Estimated by a model fitted to DFT

{"compound": "4H-SiC", "system": "nearest-neighbour pair of a single As atom replacing Si and Zn at a site normally held by C", "method": "ML-estimated HSE06", "association energy for As_Si(+1) + Zn_C(+1) → As_Si–Zn_C(+2) [eV]": 0.25}
{"compound": "ZnS", "system": "interstitial Al atom [+1], zinc-blende", "method": "estimated r2SCAN", "migration enthalpy [eV]": 1.07}